Crystal; Space group; Theory; Remark; Result
interface of β-Al0.5In0.25Ga1.25O3 with β-(AlxIn1−x)2O3 (x = 0.75) (substrate: β-AlGaO3(010)); -; an ML model of a dielectric-dependent hybrid + SOC; this method failed a lab check; electron barrier from the first layer into the second 0.57 eV
K2TeS3; P21/c; ML-r2SCAN+rVV10; -; predicted band gap 2.62 eV